Output of a DFT surrogate for known or invented materials (not first-principles results):

Compound	Space group	Case	Theory	E_vac − E_F [eV]
NiSc6S4	Cmcm	(001) surface	ML-PBEsol	3.20
Be2MnZn3	R-3m	(10-11) surface	ML-r²SCAN	4.32
orthorhombic CuAg5Pd6	Ima2	(211) surface plane	ML-r²SCAN	4.73
orthorhombic Co3SbTe2	Cmcm	(150) surface plane	ML-r2SCAN+rVV10	4.71
orthorhombic BaLa2BC2O	Cmcm	(201) surface plane	ML-r²SCAN	1.86
CuAl8	I4/mmm	(100) surface	ML-r²SCAN	4.20
Lu2GeTe	I41/amd	(116) surface	ML-r2SCAN+rVV10	3.96
hexagonal Au7Ga3	P63mc	(10-10) surface plane	ML-r²SCAN	4.75